These calculated values have been blurred a little, so none is exact

Formula & Space group & Case & Method & Remark & Result \\
\hline
cubic Y2O3 & - & one H atom in an interstitial position adjacent to Zr at a site normally held by Y & approximate HSE06 & - & complex binding energy, Zr_Y(+1) + H_i(+1) → Zr_Y–H_i(+2) -0.56 eV \\
wurtzite GaN & - & first-neighbour pair formed by a single N vacancy and one Ca atom in place of a host Ga atom & approximate HSE06 & - & binding energy (positive if they attract) (Ca_Ga(-1) + v_N(+1) → Ca_Ga–v_N(0)) 1.89 eV \\
HfZrO4 & Pc & Ti substituting for Hf with interstitial H as its nearest neighbour, an ordered alloy & approximate HSE06 & - & binding energy (positive if they attract) (Ti_Hf(+1) + H_i(+1) → Ti_Hf–H_i(+2)) 0.11 eV \\
monoclinic ZrO2 & P21/c & Ge_Zr-Hf_Zr complex & approximate HSE06 & - & binding energy in the neutral charge state 0.41 eV \\
α-Al2O3 & - & oxygen interstitial beside a hafnium atom occupying an aluminum site & approximate HSE06 & - & binding energy of the neutral pair 4.08 eV \\
hexagonal La2O3 & - & F on O's site next to a vacancy of O & approximate HSE06 & - & fixed-charge binding energy (q = +1) 0.15 eV \\
diamond-cubic Ge & Fd-3m & S_Ge-V_Ge complex & approximate HSE06 & - & energy gain upon S_Ge(+1) + v_Ge(-1) → S_Ge–v_Ge(0) 2.46 eV \\
4H-SiC & - & Ga on Si's site next to Mg on Si's site & approximate HSE06 & - & binding energy (positive if they attract) (Ga_Si(-1) + Mg_Si(-1) → Ga_Si–Mg_Si(-2)) -0.13 eV \\
cubic BAs & - & Be_B-C_As complex & approximate HSE06 & Be_B–C_As(0) may not be converged & charge-conserving binding energy for Be_B(-1) + C_As(-1) + 2 h⁺ → Be_B–C_As(0) 0.96 eV \\
silicon & - & In on Si's site next to interstitial F & approximate HSE06 & - & binding energy at E_F = mid-gap 0.76 eV \\
crystalline InGaZnO4, with Ga and Zn ordered in rows & - & Sn_In substitution beside Li at a Zn site & approximate HSE06 & - & charge-neutral pair binding energy 2.46 eV \\
rhombohedral LaAlO3 & - & Hf_Al-V_La pair & approximate HSE06 & - & charge-conserving binding energy for Hf_Al(+1) + v_La(-3) → Hf_Al–v_La(-2) 0.47 eV \\